Estimated by a model fitted to DFT

tetragonal CoGa3(001)/rhombohedral HgIn(10-14) stack; surrogate r2SCAN+rVV10; separation work: 1.93 J/m^2
cubic RuSi(110)/cubic Ar(110) stack; surrogate r2SCAN+rVV10; separation work: 0.18 J/m^2
I4/mmm In(001) on F-43m BN(110); surrogate r2SCAN+rVV10 (remark: this method failed a lab check: work of separation); separation work: 0.41 J/m^2
Fdd2 Y3Ge5(010) on P-62m Pd2Si(10-10); surrogate r2SCAN+rVV10; separation work: 2.48 J/m^2
Cmcm Zr3AlN(001) on P63/mmc Ru2B3(10-11); surrogate r2SCAN+rVV10; separation work: 4.3 J/m^2
Fm-3m Ag(111) on P2/c ScTaO4(110); surrogate r2SCAN+rVV10 (remark: this method failed a lab check: work of separation); separation work: 0.61 J/m^2
orthorhombic ScGe2(021)/hexagonal BaAgSb(0001) stack; surrogate r2SCAN+rVV10 (remark: this method failed a lab check: work of separation); separation work: 0.78 J/m^2
cubic CoAl(100)/monoclinic CoGe(001) stack; surrogate r2SCAN+rVV10; separation work: 5.09 J/m^2
Pmmn Cu3Sn(100) on Fd-3m LaRh2(110); surrogate r2SCAN+rVV10; separation work: 2.59 J/m^2
tetragonal YSi2(001)/rocksaline MgMoN2(10-12) stack; surrogate r2SCAN+rVV10 (remark: this method failed a lab check: work of separation); separation work: 2.85 J/m^2
cubic HfRu(110)/rhombohedral LaAlO3(10-14) stack; surrogate r2SCAN+rVV10 (remark: this method failed a lab check: work of separation); separation work: 2.23 J/m^2
monoclinic NbAs2(10-1)/tetragonal ZrSiS(001) stack; surrogate r2SCAN+rVV10; separation work: 0.72 J/m^2
A15 Nb3Au(100)/stannite Ag2ZnSnS4(001) stack; surrogate r2SCAN+rVV10 (remark: this method failed a lab check: work of separation); separation work: 3.1 J/m^2
cubic AlP(111)B/orthorhombic Cd2GeAs4(100) stack; surrogate r2SCAN+rVV10; separation work: 0.98 J/m^2
orthorhombic Cr3C2(001)/antifluorite Rh2P(100) stack; surrogate r2SCAN+rVV10; separation work: 5.49 J/m^2
orthorhombic BiTi8O7(010)/perovskite NdRhO3(001) stack; surrogate r2SCAN+rVV10 (remark: this method failed a lab check: work of separation); separation work: 3.01 J/m^2